Machine-learning estimates, not calculations

ML-r2SCAN+rVV10 gives Al (111)/Fe2P-type Pd2Si (0001) (remark: this method has passed no lab check, and failed one on pairs that react) a work of separation of 2.84 J/m².

ML-r2SCAN+rVV10 gives monoclinic Zn3Mo2O9 (001) with an orthorhombic Zr2Se (100) overlayer (remark: this method failed a lab check: work of separation) a work of separation of 1.47 J/m².